Q: What does ML-r2SCAN give for Ba₂Ni₃PtSb₄ [P4̄m2]?
A: The spin-orbit-corrected cohesive energy E_coh is 3.92 eV per atom.

Task: estimate the ML-r2SCAN+rVV10 result for CsPb₃Cl₇ [C2/m].
Answer: spin-orbit-corrected cohesive energy E_coh 2.89 eV per atom

Q: What does ML-r2SCAN give for Ba₃PbZr₂O₉ [P3̄m1]?
A: The spin-orbit-corrected cohesive energy E_coh is 6.02 eV per atom.

Q: What does ML-r2SCAN give for CaAu₆Ge₄ [I4̄2m]?
A: The spin-orbit-corrected cohesive energy E_coh is 3.67 eV per atom.

Task: estimate the ML-r2SCAN result for GeCr₆Se₈ [R3̄].
Answer: spin-orbit-corrected cohesive energy E_coh 3.59 eV per atom

Task: estimate the ML-r2SCAN result for Pd₁₂Te [P1̄].
Answer: spin-orbit-corrected cohesive energy E_coh 4.04 eV per atom

Task: estimate the ML-r2SCAN result for ZrCu₂Mg₃ [Cm].
Answer: spin-orbit-corrected cohesive energy E_coh 3.17 eV per atom

Task: estimate the ML-r2SCAN result for Zr₈Al₄Ir₉Pd₃ [Cmcm].
Answer: spin-orbit-corrected cohesive energy E_coh 6.36 eV per atom

Q: What does ML-r2SCAN give for Ca₃HfTi₂O₉ [P2₁/c]?
A: The spin-orbit-corrected cohesive energy E_coh is 6.66 eV per atom.

Q: What does ML-r2SCAN give for In₄Ga₂BiP₂ [Fm3̄m]?
A: The spin-orbit-corrected cohesive energy E_coh is 2.59 eV per atom.

Q: What does ML-r2SCAN+rVV10 give for BaZn₂Bi₂ [Pnma]?
A: The spin-orbit-corrected cohesive energy E_coh is 2.44 eV per atom.

Q: What does ML-r2SCAN give for Li₁₄Zr₁₁Sn₇Sb₁₈ [P4/nmm]?
A: The spin-orbit-corrected cohesive energy E_coh is 3.62 eV per atom.